{"formula": "GaTe monolayer/RuAl(110)", "xc": "ML-r2SCAN+rVV10", "unrelaxed W_sep [J/m²]": 1.36}